# Surrogate-model predictions for possibly hypothetical materials (not first-principles results)

crystal  space group  system  functional  remark  result
Ba2Nd2O5  Cmce  -  ML-HSE  4f levels left out  predicted band gap 4.6 eV
YPt2 (111) contact on Cu2ZnGeS4 (001)  -  -  ML-r²SCAN+rVV10 with HSE06 band edges  this method failed a lab check  electron barrier 0.8 eV
PbSO3F4  P213  -  ML-HSE  -  electronic permittivity 2.4
amorphous Ag62Mg32P6 oxide  -  -  ML-r²SCAN with HSE06's shift  a learned potential made the glass; this method failed a lab check  predicted Tauc gap 2.3 eV
K4ZrSiSnSe7  Pm  -  ML-r²SCAN+rVV10  -  hole mass 1.3 m_e
Ni10Ge3O16  R-3m  (10-14) surface  ML-r²SCAN  -  surface energy 1.6 J/m²
MoO3 (100) with a CdP2 (100) overlayer  -  -  ML-r²SCAN+rVV10  this method failed a lab check  work of separation 0.5 J/m²
Al2ScO(BO3)2  C2/c  -  ML-r²SCAN+U and HSE06  -  electronic permittivity 2.9
Se-S-Ge glass (35 at.% S and 20 at.% Ge, balance Se)  -  -  ML-r²SCAN+rVV10  a learned potential made the glass  Young's modulus 12 GPa
PtCoO2 on AlGaN2(10-10)  -  -  ML-r²SCAN  -  interface energy -0.7 J/m²
Cs2Sb4Pt4PbS12  P-1  -  ML-r²SCAN+rVV10  -  energy of formation -0.6 eV per atom
Hg3SbO4(LaO3)  Pna21  -  ML-r²SCAN  -  electronic permittivity by r2SCAN 4.9
Ba8Hg3Te9S16  P43  -  ML-r²SCAN+rVV10  -  mean lattice thermal conductivity with one isotope of each element at 300 K by the Boltzmann equation in r2SCAN 0.5 W/(m K)
monolayer HfSe2 on TiC(100)  -  -  ML-r²SCAN+rVV10  -  unrelaxed work of separation 0.5 J/m²
ordered Mg0.75Zn0.25Te(11-1) slab  Cm  from the bulk band edges  ML-r²SCAN+rVV10  -  ionization potential 5.9 eV
Mg3TeS2  Cc  -  ML-r²SCAN and r²SCAN+rVV10  -  static permittivity 7